compound; space group; theory; predicted energy gap [eV]
In36OsTe17Se18; Cm; ML-HSE06; 0.80
ClGeS3Sb; #147; ML-HSE06+D3; 2.61